Surrogate-model predictions

| Crystal | Functional | Work per unit area to separate the interface into two free surfaces [J/m^2] |
|---|---|---|
| Pt₂Si (100)/NbGa₃ (001) junction | surrogate r2SCAN+rVV10 | 3 |
| Pm-3m LaSn3(111) on Pm-3m ScAl3(111) | surrogate r2SCAN+rVV10 | 1.72 |